{"compound": "Y2MnSi3Ni3Ag", "space_group": "P4/nmm", "method": "ML-r²SCAN", "plasma frequency [eV]": 3.14}
{"compound": "La3YPt4", "space_group": "P-1, #2", "method": "ML-r²SCAN", "plasma frequency [eV]": 3.59}
{"compound": "Y3TiPt8", "space_group": "R3m", "method": "ML-r²SCAN", "plasma frequency [eV]": 3.07}
{"compound": "Be6Tl5Ag5Ru4", "space_group": "P1, #1", "method": "ML-r2SCAN+rVV10, from the Fermi surface", "mean intraband plasma frequency [eV]": 3.33}
{"compound": "Ni3Mn2Al", "space_group": "P4mm, #99", "method": "ML-r²SCAN", "plasma frequency [eV]": 4.85}
{"compound": "BaCr2Te4", "space_group": "P1, #1", "method": "ML-r2SCAN+rVV10", "plasma frequency [eV]": 0.51}
{"compound": "Mo5Zn4", "space_group": "I4/mmm", "method": "ML-r2SCAN, from the Fermi surface", "mean intraband plasma frequency [eV]": 3.58}
{"compound": "O5Zn2Ag", "space_group": "Pbam, #55", "method": "ML-r²SCAN", "plasma frequency [eV]": 1.80}
{"compound": "CrTi4Te8", "space_group": "C2/m, #12", "method": "ML-r2SCAN+rVV10", "plasma frequency [eV]": 1.71}
{"compound": "Ga9Ir7Ru", "space_group": "P63/mmc, #194", "method": "ML-r²SCAN", "plasma frequency [eV]": 4.39}
{"compound": "BaInGe", "space_group": "P-6m2, #187", "method": "ML-r²SCAN", "plasma frequency [eV]": 3.54}
{"compound": "Ra2LaCu4O8", "space_group": "Cmmm", "method": "ML-r²SCAN", "plasma frequency [eV]": 2.31}